ML estimates for materials that may not exist (not first-principles results)

SnCuCrSe₃ in #19
functional: ML-r2SCAN meta-GGA
electron effective mass along c: 1.46 m_e

Mo₁₀Mg₅Ba₅Se₁₆S₂₄ in #164
functional: ML-r2SCAN meta-GGA
electron effective mass along c: 3.3 m_e

RaClF in #129
functional: ML-r2SCAN+rVV10
electron effective mass along c: 0.67 m_e

In₄Zn₂Tl₂Ba₂Se₁₃ in #59
functional: ML-r2SCAN+rVV10
electron effective mass along c: 0.279 m_e

SnGa₂CdP₄ in #121
functional: ML-r2SCAN+rVV10
electron effective mass along c: 0.130 m_e

FeP30Au3Cl2 in P21/m
functional: ML-r2SCAN+rVV10
electron effective mass along c: 2.71 m_e

SrBaH₄ in #2
functional: ML-r2SCAN meta-GGA
electron effective mass along c: 0.65 m_e

NaFr₃F₄ in #65
functional: ML-r2SCAN meta-GGA
electron effective mass along c: 0.41 m_e

ZnNa₂GeTe₄ in #82
functional: ML-r2SCAN meta-GGA
electron effective mass along c: 0.60 m_e

AlAgGeO₄ in #123
functional: ML-r2SCAN+rVV10
electron effective mass along c: 0.42 m_e

Cu2ZrGa2O7 in P3m1
functional: ML-r2SCAN meta-GGA
electron effective mass along c: 11.1 m_e

PtLi₆Rb₂O₆ in #148
functional: ML-r2SCAN meta-GGA
electron effective mass along c: 5.7 m_e

SnKAsF₆ in #143
functional: ML-r2SCAN meta-GGA
electron effective mass along c: 1.27 m_e

BeNaBr₂H₅F₄ in #33
functional: ML-r2SCAN meta-GGA
electron effective mass along c: 0.55 m_e

MgTlCsF₆ in #102
functional: ML-r2SCAN meta-GGA
electron effective mass along c: 0.92 m_e

YSb₅O₁₂ in #166
functional: ML-r2SCAN meta-GGA
electron effective mass along c: 1.96 m_e

ZrI₄ (zirconium(IV) iodide) in #13
functional: ML-r2SCAN+rVV10
electron effective mass along c: 2.22 m_e

BiAl₂P in #122
functional: ML-r2SCAN+rVV10
electron effective mass along c: 0.42 m_e

Cu₇P₁₂Te₉Cl₇ in #186
functional: ML-r2SCAN meta-GGA
electron effective mass along c: 2.13 m_e

TiKCs₂F₆ in #71
functional: ML-r2SCAN+U
electron effective mass along c: 17.3 m_e

CsSm2Ag3Te5 in Cmcm
functional: ML-r2SCAN+rVV10
electron effective mass along c: 1.13 m_e

FeY₂BaS₅ in #140
functional: ML-r2SCAN meta-GGA
electron effective mass along c: 4.1 m_e

NH₄LaCl₄ in #88
functional: ML-r2SCAN meta-GGA
electron effective mass along c: 13.6 m_e

VMg₃Cl₈ in #166
functional: ML-r2SCAN+U+rVV10
electron effective mass along c: 7.8 m_e

K2NiF4 in I4/mmm
functional: ML-r2SCAN+U
electron effective mass along c: 9.8 m_e

Mo₂MnBaO₈ in #164
functional: ML-r2SCAN meta-GGA
electron effective mass along c: 13.1 m_e

AuPbCsS₂ in #54
functional: ML-r2SCAN+rVV10
electron effective mass along c: 0.46 m_e

AlTb₃S₆ in #58
functional: ML-r2SCAN meta-GGA
electron effective mass along c: 0.43 m_e

Ba₃Na₃Sb₂P in #189
functional: ML-r2SCAN+rVV10
electron effective mass along c: 0.279 m_e

CuZnSr₃N₃ in #11
functional: ML-r2SCAN meta-GGA
electron effective mass along c: 0.93 m_e

TiLiPO₄ in #63
functional: ML-r2SCAN+U
electron effective mass along c: 1.78 m_e

SrB2C2 in I4/mcm
functional: ML-r2SCAN meta-GGA
electron effective mass along c: 0.80 m_e